Au2O2(SO4) [Pc] | ML-r²SCAN | conduction-band effective mass: 2.61 m_0